Estimates, from a fitted model

Each compound, then its ML-estimated Young's modulus [GPa]
Cd₀.₉₆₇₂Ta₀.₀₀₂₅Sb₀.₀₃₉₁Se₀.₉₉₁₂: 40.8
Ti₀.₈Hf₀.₂C: 442
Hf₃InON: 221
Ti₀.₃₇₀₅Cu₀.₀₁₉₅Cr₀.₅₈H₀.₀₃C: 400
Gd₀.₄₅Ho₂.₅₅SbO₃: 113
N₀.₃W₀.₇: 382
Yb₂ZrC: 71
Sb11.41Rh4Si0.59: 137
Nb₀.₇₁₄Zr₀.₂₃₈B₂: 541
Ti0.92Nb0.08C: 466
Sm₃GaO (space group Pm3̄m, #221): 119
TaCoTe: 102
NbN₀.₇₈₄P₀.₁₉₆: 371
Ti0.88W0.12C: 485